A fitted model's guesses (not simulated directly):

With an ML model of a dielectric-dependent hybrid + spin-orbit coupling, we obtain for a β-Ga1.75Al0.25O3/β-Ga2O3 heterostructure, pseudomorphic on β-Al0.5In0.5GaO3(010) (remark: this method failed a lab check) a conduction band offset (β-Ga2O3 relative to β-Al0.25Ga1.75O3) of -0.22 eV.
With an ML model of a dielectric-dependent hybrid + spin-orbit coupling, we obtain for a β-Ga0.5Al1.5O3/β-Ga1.25Al0.75O3 heterostructure, pseudomorphic on β-Ga2O3(001) (remark: this method failed a lab check) a conduction band offset (β-Al0.75Ga1.25O3 relative to β-Al1.5Ga0.5O3) of -0.64 eV.
With an ML model of a dielectric-dependent hybrid + spin-orbit coupling, we obtain for a β-Ga1.5In0.5O3/β-Al0.25In0.25Ga1.5O3 heterostructure, pseudomorphic on β-Al0.5Ga1.5O3(010) (remark: this method failed a lab check) a conduction band offset (β-Al0.25In0.25Ga1.5O3 relative to β-In0.5Ga1.5O3) of 0.52 eV.
Calculations on a β-Al0.5In0.25Ga1.25O3/β-AlGa0.75In0.25O3 heterostructure, pseudomorphic on β-Al0.25Ga1.75O3(−201) with an ML model of a dielectric-dependent hybrid + spin-orbit coupling (remark: this method failed a lab check) yield a conduction band offset (β-AlIn0.25Ga0.75O3 relative to β-Al0.5In0.25Ga1.25O3) of 0.37 eV.
Calculations on a β-Ga1.75Al0.25O3/β-Al0.75In0.5Ga0.75O3 heterostructure, pseudomorphic on β-Al1.25In0.5Sc0.25O3(−201) with an ML model of a dielectric-dependent hybrid + spin-orbit coupling (remark: this method failed a lab check) yield a conduction band offset (β-Al0.75In0.5Ga0.75O3 relative to β-Al0.25Ga1.75O3) of 0.09 eV.
Calculations on a β-AlGaO3/β-Al0.75In0.5Ga0.75O3 heterostructure, pseudomorphic on β-Al0.5Ga1.5O3(001) with an ML model of a dielectric-dependent hybrid + spin-orbit coupling (remark: this method failed a lab check) yield a conduction band offset (β-Al0.75In0.5Ga0.75O3 relative to β-AlGaO3) of -0.94 eV.
With an ML model of a dielectric-dependent hybrid + spin-orbit coupling, we obtain for SrGeO3/Ba0.5Sr0.5TiO3 on KTa0.75Sb0.25O3(001) (remark: this method failed a lab check) a conduction band offset (Ba0.5Sr0.5TiO3 relative to SrGeO3) of 1.22 eV.
Calculations on a β-Ga0.5Al1.5O3/β-Ga0.75Al1.25O3 heterostructure, pseudomorphic on β-Al0.25Ga1.75O3(010) with an ML model of a dielectric-dependent hybrid + spin-orbit coupling (remark: this method failed a lab check) yield a conduction band offset (β-Al1.25Ga0.75O3 relative to β-Al1.5Ga0.5O3) of -0.18 eV.
Calculations on K0.5Na0.5SbO3/BiInO3 on PrScO3(001) with an ML model of a dielectric-dependent hybrid + spin-orbit coupling (remark: this method failed a lab check) yield a conduction band offset (BiInO3 relative to K0.5Na0.5SbO3) of 2.77 eV.
Calculations on β-Al1.25In0.5Ga0.25O3/β-Al1.5In0.5O3 on β-Ga2O3(010) with an ML model of a dielectric-dependent hybrid + spin-orbit coupling (remark: this method failed a lab check) yield a conduction band offset (β-Al1.5In0.5O3 relative to β-Al1.25In0.5Ga0.25O3) of 0.42 eV.
Calculations on a Sr0.5Ba0.5HfO3/Ag0.5K0.5NbO3 heterostructure, pseudomorphic on LaScO3(001) with an ML model of a dielectric-dependent hybrid + spin-orbit coupling (remark: this method failed a lab check) yield a conduction band offset (K0.5Ag0.5NbO3 relative to Ba0.5Sr0.5HfO3) of -2.57 eV.
With an ML model of a dielectric-dependent hybrid + spin-orbit coupling, we obtain for a β-Al1.25In0.25Ga0.5O3/β-Ga0.5Al1.5O3 heterostructure, pseudomorphic on β-Al1.25Ga0.75O3(001) (remark: this method failed a lab check) a conduction band offset (β-Al1.5Ga0.5O3 relative to β-Al1.25In0.25Ga0.5O3) of 0.76 eV.
Calculations on a Sr0.5Ba0.5TiO3/sodium tantalate heterostructure, pseudomorphic on Ca0.5Pb0.5SnO3(001) with an ML model of a dielectric-dependent hybrid + spin-orbit coupling (remark: this method failed a lab check) yield a conduction band offset (NaTaO3 relative to Ba0.5Sr0.5TiO3) of 0.41 eV.
With an ML model of a dielectric-dependent hybrid + spin-orbit coupling, we obtain for an yttrium scandate/calcium zirconate heterostructure, pseudomorphic on YScO3(001) (remark: this method failed a lab check) a conduction band offset (CaZrO3 relative to YScO3) of -1.08 eV.
Calculations on a β-Ga0.5Al1.5O3/β-AlGaO3 heterostructure, pseudomorphic on β-Ga2O3(−201) with an ML model of a dielectric-dependent hybrid + spin-orbit coupling (remark: this method failed a lab check) yield a conduction band offset (β-AlGaO3 relative to β-Al1.5Ga0.5O3) of -0.38 eV.
With an ML model of a dielectric-dependent hybrid + spin-orbit coupling, we obtain for LaLuO3/NaSbO3 on Ba0.5Sr0.5TiO3(001) (remark: this method failed a lab check) a conduction band offset (NaSbO3 relative to LaLuO3) of -4.04 eV.
With an ML model of a dielectric-dependent hybrid + spin-orbit coupling, we obtain for a calcium zirconate/Bi0.5Y0.5ScO3 heterostructure, pseudomorphic on KTaO3(001) (remark: this method failed a lab check) a conduction band offset (Y0.5Bi0.5ScO3 relative to CaZrO3) of -0.54 eV.
Calculations on a Ba0.5Sr0.5Sn0.5Ti0.5O3/Na0.5K0.5TaO3 heterostructure, pseudomorphic on KNbO3(001) with an ML model of a dielectric-dependent hybrid + spin-orbit coupling (remark: this method failed a lab check) yield a conduction band offset (K0.5Na0.5TaO3 relative to Ba0.5Sr0.5Sn0.5Ti0.5O3) of -1.21 eV.
Calculations on a β-In0.25Al0.75GaO3/β-Ga0.75Al1.25O3 heterostructure, pseudomorphic on β-Ga2O3(010) with an ML model of a dielectric-dependent hybrid + spin-orbit coupling (remark: this method failed a lab check) yield a conduction band offset (β-Al1.25Ga0.75O3 relative to β-Al0.75In0.25GaO3) of 0.77 eV.
Calculations on a β-Al0.25In0.5Ga1.25O3/β-Al1.25In0.25Ga0.5O3 heterostructure, pseudomorphic on β-Al0.25Ga1.75O3(−201) with an ML model of a dielectric-dependent hybrid + spin-orbit coupling (remark: this method failed a lab check) yield a conduction band offset (β-Al1.25In0.25Ga0.5O3 relative to β-Al0.25In0.5Ga1.25O3) of 0.83 eV.
Calculations on a Pb0.5Sr0.5HfO3/barium stannate heterostructure, pseudomorphic on LaScO3(001) with an ML model of a dielectric-dependent hybrid + spin-orbit coupling (remark: this method failed a lab check) yield a conduction band offset (BaSnO3 relative to Sr0.5Pb0.5HfO3) of -2.18 eV.
With an ML model of a dielectric-dependent hybrid + spin-orbit coupling, we obtain for a silver niobate/potassium niobate heterostructure, pseudomorphic on NaTa0.25Sb0.75O3(001) (remark: this method failed a lab check) a conduction band offset (KNbO3 relative to AgNbO3) of -0.07 eV.
With an ML model of a dielectric-dependent hybrid + spin-orbit coupling, we obtain for a Na0.5K0.5SbO3/silver tantalate heterostructure, pseudomorphic on BiAlO3(001) (remark: this method failed a lab check) a conduction band offset (AgTaO3 relative to K0.5Na0.5SbO3) of 1.60 eV.
With an ML model of a dielectric-dependent hybrid + spin-orbit coupling, we obtain for a potassium metaantimonate/BaGe0.5Sn0.5O3 heterostructure, pseudomorphic on BaSnO3(001) (remark: this method failed a lab check) a conduction band offset (BaSn0.5Ge0.5O3 relative to KSbO3) of 0.47 eV.